Estimated by a model fitted to DFT

Q: What does ML-HSE06 give for C on O's site next to Na on Ti's site in rutile TiO2 (P42/mnm)?
A: The binding energy (positive if they attract) (C_O(0) + Na_Ti(-3) → C_O–Na_Ti(-3)) is 0.07 eV.

Q: What does ML-HSE06 give for a pair made of a Cr interstitial and a Cr interstitial (Cr_i–Cr_i) in Si?
A: The binding energy (positive if they attract) (Cr_i(+1) + Cr_i(+1) → Cr_i–Cr_i(+2)) is 0.21 eV.

Q: What does estimated HSE06 give for Cu on Al's site next to Zr on La's site in rhombohedral LaAlO3 (R-3c)?
A: The binding energy (positive if they attract) (between neutral defects) is 4.1 eV.

Q: What does ML-predicted HSE06 give for a pair made of Mo-site P and Mo-site Cu (PMo–CuMo) in 2H-MoS2?
A: The binding energy (positive if they attract) (Cu_Mo(0) + P_Mo(0) → Cu_Mo–P_Mo(0)) is 0.55 eV.

Task: estimate the surrogate HSE06 result for a pair made of Zn-site Sc and O-site S (ScZn–SO) in ZnO.
Answer: binding energy (positive if they attract) (S_O(0) + Sc_Zn(+1) → S_O–Sc_Zn(+1)) -0.22 eV

Task: estimate the ML-predicted HSE06 result for a pair made of a Fe interstitial and Cd-site Al (Fe_i–Al_Cd) in CdTe.
Answer: binding energy (positive if they attract) (Al_Cd(+1) + Fe_i(+1) → Al_Cd–Fe_i(+2)) -0.24 eV

Task: estimate the estimated HSE06 result for a pair made of a F interstitial and C-site Sn (F_i–Sn_C) in 4H-SiC (P63mc, hexagonal).
Answer: binding energy (positive if they attract) (between neutral defects) 1.88 eV

Q: What does ML-predicted HSE06 give for Lu on Ga's site next to Zn on Ga's site in β-Ga2O3 (C2/m)?
A: The binding energy (positive if they attract) (Lu_Ga(0) + Zn_Ga(+1) → Lu_Ga–Zn_Ga(+1)) is 0.08 eV.

Q: What does estimated HSE06 give for a pair made of a K interstitial and O-site F (K_i–F_O) in HfO2 (Pca21, orthorhombic)?
A: The binding energy (positive if they attract) (F_O(+1) + K_i(+1) → F_O–K_i(+2)) is -0.08 eV.

Q: What does ML-predicted HSE06 give for N on O's site next to Sb on Al's site in α-Al2O3 (R-3c)?
A: The binding energy (positive if they attract) (N_O(-1) + Sb_Al(-2) → N_O–Sb_Al(-3)) is -0.6 eV.

Task: estimate the surrogate HSE06 result for a pair made of N-site Te and N-site As (TeN–AsN) in GaN.
Answer: binding energy (positive if they attract) (Fermi level at mid-gap) 0.07 eV

Task: estimate the ML-predicted HSE06 result for F on O's site next to interstitial Na in MgO (Fm-3m).
Answer: binding energy (positive if they attract) (between neutral defects) 0.36 eV

Q: What does estimated HSE06 give for P on Ce's site next to interstitial Fe in ceria (CeO2) (Fm-3m)?
A: The binding energy (positive if they attract) (P_Ce(-1) + Fe_i(0) → P_Ce–Fe_i(-1)) is 1.7 eV.

Q: What does ML-estimated HSE06 give for a pair made of a Fe interstitial and Zr-site La (Fe_i–La_Zr) in baddeleyite (ZrO2)?
A: The binding energy (positive if they attract) (Fermi level at the conduction band's bottom) is 0.15 eV.

Q: What does estimated HSE06 give for a pair made of a Li interstitial and Zr-site C (Li_i–C_Zr) in HfZrO4 (Pc, monoclinic) (ordered mixed crystal)?
A: The binding energy (positive if they attract) (Fermi level at the conduction band's bottom) is 2.35 eV.

Q: What does ML-predicted HSE06 give for a pair made of W-site Zr and W-site Mg (ZrW–MgW) in 2H-WS2?
A: The binding energy (positive if they attract) (Mg_W(-1) + Zr_W(-1) → Mg_W–Zr_W(-2)) is 0.45 eV.

Task: estimate the ML-predicted HSE06 result for a pair made of Si-site B and Si-site Ag (BSi–AgSi) in Si2N2O (Cmc21, orthorhombic).
Answer: binding energy (positive if they attract) (Fermi level at the conduction band's bottom) -1.39 eV

Q: What does estimated HSE06 give for Nb on W's site next to interstitial O in 2H-WSe2 (P63/mmc)?
A: The binding energy (positive if they attract) (Fermi level at the conduction band's bottom) is -0.26 eV.

Q: What does surrogate HSE06 give for a vacancy of Ge next to interstitial Cu in diamond-cubic Ge (Fd-3m)?
A: The binding energy (positive if they attract) (v_Ge(-1) + Cu_i(+1) → v_Ge–Cu_i(0)) is 1.17 eV.

Q: What does ML-HSE06 give for C on Sb's site next to W on Ga's site in zinc-blende GaSb (F-43m)?
A: The binding energy (positive if they attract) (Fermi level at mid-gap) is 0.4 eV.

Q: What does ML-HSE06 give for a pair made of a K interstitial and substitutional S (K_i–S_C) in C (Fd-3m, cubic)?
A: The binding energy (positive if they attract) (Fermi level at mid-gap) is -0.33 eV.

Q: What does surrogate HSE06 give for a complex of a copper substitutional on boron and an interstitial sodium atom in c-BAs?
A: The binding energy (positive if they attract) (Fermi level at mid-gap) is 1.2 eV.

Q: What does ML-HSE06 give for a complex of a zinc substitutional on boron and an interstitial chlorine atom in h-BN?
A: The binding energy (positive if they attract) (between neutral defects) is 4.01 eV.

Q: What does estimated HSE06 give for a pair made of a Cr interstitial and Ga-site W (Cr_i–W_Ga) in GaP?
A: The binding energy (positive if they attract) (W_Ga(+1) + Cr_i(+1) → W_Ga–Cr_i(+2)) is 0.13 eV.